None of the values below was calculated or measured; each is a machine-learned estimate of what the named method would yield. Some random noise has been added.

Note on the Cu (001)/pseudobrookite-type Ta3N5 (110) interface with C impurities at 7.1e14 cm⁻² (remark: this method failed its lab check): relaxed work of separation with ML-r²SCAN+rVV10 is about 0.98 J m-2.
Here the segregation energy (energy change on moving the dopant from inside the semiconductor to its most stable interface site) for Mg occupying one Ge site at the Co/Ge (110) interface (remark: an idealized interface) is given by ML-DFT-r2SCAN as -2.3 eV.
The ML-DFT-HSE06 binding energy (positive if they attract) (between neutral defects) for a Ni$_\text{Mg}$-N$_\text{i}$ pair in MgO is about 4.70 eV.
ML-DFT-HSE06 binding energy of the complex (energy released on pairing) for neutral pair from neutral constituents for Si on Al's site next to interstitial Sc in theta-Al2O3 (C2/m): 0.3 eV.
